Estimates for ideal, clean interfaces

{"formula": "P63/mcm Zr5Si3(10-11) on P63/mmc Be(10-11)", "xc": "estimated r2SCAN+rVV10", "separation work [J/m²]": 2.86}
{"formula": "Cr(110) on GeO2(101) (rutile structure)", "xc": "estimated r2SCAN+rVV10", "remark": "this method failed a lab check: a work of adhesion's change between two substrates", "ideal work of separation (W_sep) [J/m²]": 3.53}
{"formula": "Ga₂Se₃(010) on top of CdTe(110)", "xc": "estimated r2SCAN+rVV10", "separation work [J/m²]": 0.4}
{"formula": "R-3c Ti2O3(11-20) on P4/mmm MnPt(101)", "xc": "estimated r2SCAN+rVV10", "separation work [J/m²]": 2.31}
{"formula": "TiSi₂(010) (Cmcm) on top of BaAg₅(11-21)", "xc": "estimated r2SCAN+rVV10", "separation work [J/m²]": 1.89}
{"formula": "CaF₂(111) on top of SnO(001)", "xc": "estimated r2SCAN+rVV10", "separation work [J/m²]": 0.2}
{"formula": "VB(111) on top of Na(110)", "xc": "estimated r2SCAN+rVV10", "separation work [J/m²]": 1.32}
{"formula": "C2/m NbTe2(20-1) on Im-3m Mo(100)", "xc": "estimated r2SCAN+rVV10", "separation work [J/m²]": 2.35}
{"formula": "Ti₅Si₄(101) on top of RhSi(100)", "xc": "estimated r2SCAN+rVV10", "separation work [J/m²]": 3.18}
{"formula": "cubic HfO₂(111) on top of ZnF₂(110)", "xc": "estimated r2SCAN+rVV10", "separation work [J/m²]": 1.09}
{"formula": "V(110) on TiSi2(001) (C49 structure)", "xc": "estimated r2SCAN+rVV10", "remark": "this method has passed no lab check, and failed one on pairs that react", "ideal work of separation (W_sep) [J/m²]": 4.16}
{"formula": "P4/mmm TaRu(110) on P63/mmc Na3As(10-10)", "xc": "estimated r2SCAN+rVV10", "remark": "this method failed a lab check: work of separation", "separation work [J/m²]": 1.48}